Neural-network predictions for known or invented materials.

According to ML-HSE06, amorphous Sb91La9 oxide (remark: a learned potential made the glass) has an estimated band gap including tail states of 3.52 eV.
At the ML-HSE06 level, amorphous Ga17Ge4Te79 (remark: a learned potential made the glass) shows an estimated band gap excluding tail states of 1.25 eV.
At the ML-HSE06 level, amorphous S-Se-Ga-As (32 at.% Se, 23 at.% Ga and 11 at.% As, balance S) (remark: a learned potential made the glass) shows an estimated band gap excluding tail states of 2.22 eV.
At the ML-HSE06 level, amorphous Sb-Se-S-Ge (30 at.% Se, 12 at.% S and 6 at.% Ge, balance Sb) (remark: a learned potential made the glass) shows an estimated band gap excluding tail states of 1.49 eV.
At the ML-HSE06 level, amorphous Si86Al14 oxide (remark: a learned potential made the glass) shows an estimated band gap including tail states of 6.20 eV.
At the ML-HSE06 level, amorphous silicon yttrium scandium oxide (Si0.48Y0.38Sc0.14O1.74) (remark: a learned potential made the glass) shows an estimated band gap including tail states of 5.71 eV.
At the ML-HSE06 level, amorphous Ga10As12Se78 (remark: a learned potential made the glass) shows an estimated band gap excluding tail states of 1.95 eV.
At the ML-HSE06 level, amorphous SiYTiON (19.1 at.% Si, 16.4 at.% Y, 2.7 at.% Ti, 49.5 at.% O and 12.4 at.% N) (remark: a learned potential made the glass) shows an estimated band gap including tail states of 3.83 eV.
According to ML-r2SCAN+D3, amorphous Se-S-As-Si (29 at.% S, 16 at.% As and 13 at.% Si, balance Se) (remark: a learned potential made the glass) has an estimated band gap excluding tail states of 2.06 eV.
According to ML-r2SCAN+D3, amorphous Te-Ga-Se-Si (17 at.% Ga, 17 at.% Se and 14 at.% Si, balance Te) (remark: a learned potential made the glass) has an estimated band gap excluding tail states of 1.25 eV.
According to ML-HSE06, amorphous Te-Se-Si-Ge (31 at.% Se, 26 at.% Si and 6 at.% Ge, balance Te) (remark: a learned potential made the glass) has an estimated band gap excluding tail states of 2.01 eV.
According to ML-r²SCAN, amorphous Al60Si33Ti7 oxide (remark: a learned potential made the glass) has an estimated band gap including tail states of 3.21 eV.
According to ML-r²SCAN, amorphous TaSiON (19.2 at.% Ta, 13.9 at.% Si, 49.5 at.% O and 17.4 at.% N) (remark: a learned potential made the glass) has an estimated band gap including tail states of 2.55 eV.
According to ML-r2SCAN+D3, amorphous Se-As-Ge (30 at.% As and 15 at.% Ge, balance Se) (remark: a learned potential made the glass) has an estimated band gap excluding tail states of 1.68 eV.
At the ML-r2SCAN+D3 level, amorphous As-S-Se-Ga (34 at.% S, 14 at.% Se and 7 at.% Ga, balance As) (remark: a learned potential made the glass) shows an estimated band gap excluding tail states of 1.66 eV.
According to ML-HSE06, amorphous Ti-Si-O (cation ratio Ti:Si = 60:40) (remark: a learned potential made the glass) has an estimated band gap including tail states of 4.26 eV.
According to ML-r²SCAN, amorphous silicon yttrium scandium oxide (Si0.54Y0.32Sc0.14O1.77) (remark: a learned potential made the glass) has an estimated band gap including tail states of 4.59 eV.
According to ML-r²SCAN, amorphous As87Ti13 oxynitride with 26% N (remark: a learned potential made the glass) has an estimated band gap including tail states of 2.08 eV.
According to ML-r²SCAN, amorphous Si71Ta29 oxynitride with 40% N (remark: a learned potential made the glass) has an estimated band gap including tail states of 2.34 eV.
At the ML-r²SCAN level, amorphous Si65Y19Sr12Ti4 oxide (remark: a learned potential made the glass) shows an estimated band gap including tail states of 3.76 eV.
At the ML-HSE06 level, amorphous Si-Mg-O (cation ratio Si:Mg = 83:17) (remark: a learned potential made the glass) shows an estimated band gap including tail states of 5.73 eV.
At the ML-HSE06 level, amorphous Se-Sb-S-Mg (11 at.% Sb, 9 at.% S and 4 at.% Mg, balance Se) (remark: a learned potential made the glass) shows an estimated band gap excluding tail states of 1.86 eV.
According to ML-r2SCAN+D3, amorphous Sb15Se51Te34 (remark: a learned potential made the glass) has an estimated band gap excluding tail states of 0.97 eV.
According to ML-HSE06, amorphous aluminum tantalum silicon oxide (Al0.58Ta0.35Si0.07O1.885) (remark: a learned potential made the glass) has an estimated band gap including tail states of 4.97 eV.
At the ML-HSE06 level, amorphous Sc58Si42 oxide (remark: a learned potential made the glass) shows an estimated band gap including tail states of 5.51 eV.
At the ML-r²SCAN level, amorphous SiSrYON (26 at.% Si, 6.2 at.% Sr, 4.4 at.% Y, 60.2 at.% O and 3.2 at.% N) (remark: a learned potential made the glass) shows an estimated band gap including tail states of 4.08 eV.
According to ML-HSE06, amorphous La78Si22 oxynitride with 37% N (remark: a learned potential made the glass) has an estimated band gap including tail states of 3.41 eV.
At the ML-r²SCAN level, amorphous Si67La24Ti9 oxide (remark: a learned potential made the glass) shows an estimated band gap including tail states of 3.62 eV.
According to ML-r2SCAN+D3, amorphous Se-As-Sb (29 at.% As and 21 at.% Sb, balance Se) (remark: a learned potential made the glass) has an estimated band gap excluding tail states of 1.49 eV.
According to ML-r2SCAN+D3, amorphous Si19As13Se68 (remark: a learned potential made the glass) has an estimated band gap excluding tail states of 2.04 eV.
At the ML-r2SCAN+D3 level, amorphous As-Ga-Te (20 at.% Ga and 19 at.% Te, balance As) (remark: a learned potential made the glass) shows an estimated band gap excluding tail states of 1.29 eV.
According to ML-HSE06, amorphous tantalum aluminum silicon oxide (Ta0.61Al0.27Si0.12O2.17) (remark: a learned potential made the glass) has an estimated band gap including tail states of 4.76 eV.